Crystal, Symmetry, Case, Method, Result
trigonal BaZn2N2, "P-3m1, #164", "(0001) facet, from the bulk band edges", ML-HSE06, ionization potential 3.5 eV
cubic magnesium polonide, "F-43m, #216", temperature: 300, ML-r2SCAN+rVV10, mean lattice thermal conductivity with one isotope of each element at 300 K by the Boltzmann equation in r2SCAN 8 W/(m K)
tetragonal Sc2Ni3RhSi4, "P-4m2, #115", -, ML-r2SCAN, plasma frequency 4.3 eV
trigonal InSnTe3, "P-31m, #162", -, ML-r2SCAN and r2SCAN+rVV10, static permittivity 18
tetragonal ordered CaTe0.2S0.8, "I4/m, #87", -, ML-r2SCAN and r2SCAN+rVV10, static permittivity 11
antiferroelectric ZrPbO3, -, -, ML-HSE06, electronic permittivity 5.3
diamond-structured C (001) with a Ni (111) overlayer, -, -, ML-r2SCAN+rVV10 with HSE06 band edges, electron barrier 4.4 eV
orthorhombic PaCr2B6, "Immm, #71", "vacancy-mediated Cr self-diffusion, path: the easiest", ML-r2SCAN on a learned potential's paths, migration barrier 3.7 eV